Task: estimate the ML-r2SCAN on a learned potential's paths result for Pt interstitial migration in PtCuSbS3 [P212121] (ion charge: 2, path: the easiest).
Answer: migration barrier 0.72 eV

Q: What does ML-DFT (r2SCAN) give for Sc4RhGa3 [P4/mmm]?
A: The plasma energy is 3.47 eV.

Task: estimate the ML-DFT (r2SCAN) result for the C_N–N_C double antisite in MgCN2 [I-42d] (charge: 0).
Answer: defect formation energy E_form of a closely spaced antisite pair 2.66 eV

Task: estimate the ML-r2SCAN+rVV10 result for a-Al19.5Nb14.7O65.9 (remark: a learned potential made the glass).
Answer: ΔEf -3.03 eV/atom

Q: What does ML-DFT (r2SCAN) give for a dilute La solute in Ge [I41/amd]?
A: The ΔH_sol (elemental solute reference) is -0.18 eV.

Q: What does ML-hybrid DFT (HSE06) give for a neutral O vacancy (V_O) in W2NiMg2SeO12 [P2/c] (in the oxygen-rich limit)?
A: The E_form is 1.99 eV.

Q: What does ML-r2SCAN+rVV10 with HSE06 band edges give for the V2O5(001) [P21/m]/NiF2(100) [P42/mnm] heterointerface?
A: The valence band offset (V2O5 relative to NiF2) is -0.54 eV.

Q: What does ML-DFT (r2SCAN) give for amorphous Hf58Sc23La19 oxide (remark: a learned potential made the glass)?
A: The total dielectric constant (electronic + ionic) is 20.8.